Estimated by a model fitted to DFT

sinoite (Si2N2O), C occupying one O site next to Ga on the Si sublattice
functional: surrogate HSE06
binding energy at E_F = the conduction band's bottom: -1.51 eV

bixbyite Y2O3, Ga_O substitution paired with an oxygen vacancy
functional: ML-HSE06
remark: shallow levels aren't counted
E(+3/+2) − E_VBM: 2.54 eV

polar orthorhombic HfO2, nearest-neighbour configuration of a single Zr atom replacing Hf and the Na-on-Hf substitution
functional: ML-HSE06
remark: shallow levels aren't counted
-1/-3 transition level relative to the CBM (downward): 4.51 eV

4H-SiC, Mg substituting for Si paired with Cd at a site normally held by Si at nearest-neighbour distance
functional: ML-HSE06
remark: shallow levels aren't counted
ε(-1/-2) above the valence band maximum: 1.09 eV

germanium, complex of copper replacing a germanium atom and an extra, interstitial lithium atom
functional: ML-HSE06
remark: shallow levels aren't counted
(0/-2) level measured from the valence band maximum: 0.3 eV

zinc-blende GaAs, Ge on the Ga site next to Mo replacing a Ga atom
functional: surrogate HSE06
remark: shallow levels aren't counted
+2/+1 ionization level above the VBM: 0.49 eV

AlN, C(i) in the +4 charge state, wurtzite
functional: ML-estimated r2SCAN
migration barrier: 1.96 eV

wurtzite GaN (P63mc), interstitial Cr as a nearest neighbour of Si on the Ga sublattice
functional: estimated HSE06
fixed-charge binding energy (q = +3): -0.96 eV